Machine-learning estimates, not calculations

| crystal | theory | remark | work of separation (WoS) [J m-2] |
|---|---|---|---|
| tetragonal K2MgH4(001)/orthorhombic BaNb2O6(001) | estimated r2SCAN+rVV10 | - | 1.09 |
| monoclinic Cu2SiSe3(010)/cubic KHgF3(110) | estimated r2SCAN+rVV10 | - | 0.95 |
| cubic RuAl(110)/cubic La2O3(110) | estimated r2SCAN+rVV10 | this method failed a lab check: work of separation | 1.33 |
| hexagonal V2AlC(0001)/rhombohedral TlSbTe2(0001) | estimated r2SCAN+rVV10 | this method failed a lab check: work of separation | 0.94 |
| P21/m Nb2Se3(10-1) on P4/mmm MnGa(001) | estimated r2SCAN+rVV10 | - | 1.75 |
| hexagonal TiB2(10-11)/monoclinic ZnWO4(110) | estimated r2SCAN+rVV10 | this method failed a lab check: work of separation | 1.95 |
| cubic Co2FeAl(110)/orthorhombic Hf3AlN(001) | estimated r2SCAN+rVV10 | - | 3.73 |
| Pm-3m TaIr3(100) on Pnma Ca2GeO4(010) | estimated r2SCAN+rVV10 | this method failed a lab check: work of separation | 1.55 |
| cubic YNi2(111)/tetragonal HfSiS(001) | estimated r2SCAN+rVV10 | - | 1.93 |
| Pnma Sr2Ge(100) on P-31m PbSb2O6(11-20) | estimated r2SCAN+rVV10 | - | 2.18 |
| hexagonal MoP(10-11)/cubic Ag(100) | estimated r2SCAN+rVV10 | - | 2.37 |
| hexagonal Ru(10-11)/orthorhombic SrCO3(101) | estimated r2SCAN+rVV10 | this method failed a lab check: work of separation | 0.76 |